Estimates, from a fitted model

# ML-estimated band gap E_g [eV]; ML-estimated thermal conductivity [W/(m K)]; ML-estimated bulk modulus B [gigapascals]; ML-estimated shear modulus [GPa]; ML-estimated Debye temperature θ_D [K]
LuSI is 3.7, 2.3, 25.4, 15, 162
Sc0.13Al0.87N is 5.5, 9, 187, 100, 846
Cl6Cs0.05Rb1.95Sn is 4.5, 0.9, 11.8, 6.3, 151
WO0.51Se1.49 is 1.5, 15, 60, 40, 232
Rb2Ga3Se6Cu is 1.7, 0.9, 30.6, 15, 199
Zn0.2Cu0.8Hg3O2Cl4 is 2.1, 0.79, 34.5, 12, 153
In0.32Ga0.68Sb0.76As0.24 is 0.48, 4.3, 58, 30, 252
EuSbTe3 is 0.35, 0.68, 35.9, 16, 157